Rough figures, taken from calculations and perturbed at random

approximate HSE06 predicts that the C–O complex (C_N–O_N) in wurtzite AlN has an E(+2/+1) - E_VBM of 0.08 eV.